At the ML-r²SCAN+rVV10 level, CuNdS2 (P2_1/c, #14) (temperature: 300) shows a κL (avg., isotopically pure, 300 K, r2SCAN-BTE) of 1.7 W m-1 K-1.
According to ML-r²SCAN+rVV10, TiYSb6O16 (C2/m, #12) (absolute temperature 300 K) has a lattice thermal conductivity κ_pure of isotopically pure material of 4 W m-1 K-1.
According to ML-r2SCAN meta-GGA, YNbO4 (I41/acd) (at 300 K) has a lattice thermal conductivity κ_pure of isotopically pure material of 4 W m-1 K-1.
According to ML-r²SCAN+rVV10, GeP2O6H2 (Cm, #8) (absolute temperature 300 K) has a lattice thermal conductivity κ_pure of isotopically pure material of 4 W m-1 K-1.
According to ML-r2SCAN meta-GGA, Ga2In6PdO8 (Fm-3m, #225) (temperature: 300) has a κL (avg., isotopically pure, 300 K, r2SCAN-BTE) of 13 W m-1 K-1.
According to ML-r²SCAN+rVV10, NiCo3Ac3SrC8 (P4_1, #76) (temperature: 300) has a κL (avg., isotopically pure, 300 K, r2SCAN-BTE) of 4 W m-1 K-1.
According to ML-r2SCAN meta-GGA, Be7MgO8 (P3m1, #156) (temperature: 300) has a κL (avg., isotopically pure, 300 K, r2SCAN-BTE) of 62 W m-1 K-1.
At the ML-r2SCAN meta-GGA level, PbLa2Li2BaO6 (P2_1/c, #14) (absolute temperature 300 K) shows a lattice thermal conductivity κ_pure of isotopically pure material of 1.5 W m-1 K-1.
At the ML-r²SCAN+U level, Ca2MgFeC4O12 (P-1, #2) (absolute temperature 300 K) shows a lattice thermal conductivity κ_pure of isotopically pure material of 4 W m-1 K-1.
According to ML-r2SCAN meta-GGA, KTlP8PbO16 (C2/m, #12) (absolute temperature 300 K) has a lattice thermal conductivity κ_pure of isotopically pure material of 0.6 W m-1 K-1.
According to ML-r²SCAN+rVV10, Y2CdSe4 (Fd-3m) has a κL (avg., isotopically pure, 300 K, r2SCAN-BTE) of 4 W m-1 K-1.
At the ML-r2SCAN meta-GGA level, zinc silicate (I-43m, #217) (temperature: 300) shows a κL (avg., isotopically pure, 300 K, r2SCAN-BTE) of 14 W m-1 K-1.
According to ML-r²SCAN+rVV10, TlBe4K3Sb4Cl24 (P-1, #2) (absolute temperature 300 K) has a lattice thermal conductivity κ_pure of isotopically pure material of 0.30 W m-1 K-1.
According to ML-r2SCAN meta-GGA, tricalcium phosphate (R-3m, #166) (absolute temperature 300 K) has a lattice thermal conductivity κ_pure of isotopically pure material of 1.9 W m-1 K-1.
According to ML-r²SCAN+rVV10, UCa2K2Se6 (C2/m, #12) (temperature: 300) has a κL (avg., isotopically pure, 300 K, r2SCAN-BTE) of 1.6 W m-1 K-1.
According to ML-r2SCAN meta-GGA, BeCN2 (Pc, #7) has a κL (avg., isotopically pure, 300 K, r2SCAN-BTE) of 84 W m-1 K-1.